Values estimated by a neural network for materials that may not exist.

crystal & method & remark & ΔE$_{f}$ [eV per atom] \\
\hline
a-Si$_{0.68}$Mg$_{0.32}$O$_{0.332}$N$_{0.898}$ & ML-r2SCAN+rVV10 & a learned potential made the glass & -1.60 \\
amorphous 83.5Ta$_{2}$O$_{5}$-16.5SnO$_{2}$ (mol%) & ML-r2SCAN+rVV10 & a learned potential made the glass & -2.93 \\
amorphous 53SiO$_{2}$-18PbO-17TiO$_{2}$-12ZrO$_{2}$ (mol%) & ML-r2SCAN+rVV10 & a learned potential made the glass & -2.92 \\
Mo$_{89}$Nb$_{8}$Co$_{3}$ metallic glass & ML-r2SCAN & a learned potential made the glass & 0.31 \\
Fe$_{45}$Co$_{30}$P$_{17}$C$_{8}$ metallic glass & ML-r2SCAN & a learned potential made the glass & -0.02 \\
amorphous 39HfO$_{2}$-33SiO$_{2}$-28ZrO$_{2}$ (mol%) & ML-r2SCAN+rVV10 & a learned potential made the glass & -3.43 \\
a-B$_{60}$Si$_{22}$N$_{18}$ (mass density 2.611 g cm⁻³) & ML-r2SCAN+rVV10 & a learned potential made the glass & -0.10 \\
amorphous La68Al24Zr8 oxide & ML-r2SCAN+rVV10 & a learned potential made the glass & -3.61 \\
amorphous Ga77Sn23 oxide & ML-r2SCAN+rVV10 & a learned potential made the glass & -1.93 \\
amorphous 40.5Al$_{2}$O$_{3}$-31.9Ta$_{2}$O$_{5}$-27.6HfO$_{2}$ (mol%) & ML-r2SCAN+rVV10 & a learned potential made the glass & -3.21 \\
amorphous 66.3SiO$_{2}$-22.7Y$_{2}$O$_{3}$-11GeO$_{2}$ (mol%) & ML-r2SCAN+rVV10 & a learned potential made the glass & -3.18 \\
amorphous 71TeO$_{2}$-29ZnO (mol%) & ML-r2SCAN+rVV10 & a learned potential made the glass & -1.21 \\
a-Ge$_{31}$Si$_{6}$S$_{63}$ & ML-r2SCAN+rVV10 & a learned potential made the glass & -0.33 \\
amorphous 84MgO-10.5Al$_{2}$O$_{3}$-5.5BaO (mol%) & ML-r2SCAN+rVV10 & a learned potential made the glass & -2.96 \\
amorphous Ta63Mg32Hf5 oxide & ML-r2SCAN+rVV10 & a learned potential made the glass & -3.07 \\
amorphous Si87Hf13 oxynitride with 64% N & ML-r2SCAN+rVV10 & a learned potential made the glass & -1.76 \\
amorphous Ge44Zr33Ti23 oxide & ML-r2SCAN+rVV10 & a learned potential made the glass & -2.71 \\
a-Si$_{92}$B$_{8}$ (mass density 3.021 g cm⁻³) & ML-r2SCAN+rVV10 & a learned potential made the glass & 0.31 \\
Zr$_{60}$Y$_{40}$ metallic glass & ML-r2SCAN & a learned potential made the glass & 0.16 \\
amorphous Ta69H20N4C7 at 2.205 g/cm³ & ML-r2SCAN+rVV10 & a learned potential made the glass & -0.04 \\
a-Ni$_{48}$B$_{45}$Zr$_{7}$ & ML-r2SCAN & a learned potential made the glass & -0.23 \\
amorphous 56Al$_{2}$O$_{3}$-16.4Ga$_{2}$O$_{3}$-27.6HfO$_{2}$ (mol%) & ML-r2SCAN+rVV10 & a learned potential made the glass & -3.09 \\
amorphous 73.4ZrO$_{2}$-18.3Al$_{2}$O$_{3}$-8.3TeO$_{2}$ (mol%) & ML-r2SCAN+rVV10 & a learned potential made the glass & -3.36 \\
a-B$_{73}$H$_{27}$ (mass density 2.133 g cm⁻³) & ML-r2SCAN+rVV10 & a learned potential made the glass & 0.15 \\
amorphous 51HfO$_{2}$-44SiO$_{2}$-5SrO (mol%) & ML-r2SCAN+rVV10 & a learned potential made the glass & -3.35 \\
a-Sc$_{0.68}$Si$_{0.32}$O$_{0.973}$N$_{0.458}$ & ML-r2SCAN+rVV10 & a learned potential made the glass & -2.87 \\
amorphous 55.1SiO$_{2}$-26.8K$_{2}$O-11.6P$_{2}$O$_{5}$-6.5Na$_{2}$O (mol%) & ML-r2SCAN+rVV10 & a learned potential made the glass & -2.65 \\
amorphous Cu79N21 & ML-r2SCAN & a learned potential made the glass & 0.34 \\
a-Si$_{0.59}$Al$_{0.41}$O$_{1.134}$N$_{0.441}$ & ML-r2SCAN+rVV10 & a learned potential made the glass & -2.45 \\
a-As$_{16}$Hf$_{25}$Ta$_{40}$Se$_{19}$ & ML-r2SCAN+rVV10 & a learned potential made the glass & -0.54 \\
amorphous Nb61Ti23Ge16 oxide & ML-r2SCAN+rVV10 & a learned potential made the glass & -2.77 \\
amorphous Ge11Se66Sb23 & ML-r2SCAN+rVV10 & a learned potential made the glass & -0.14 \\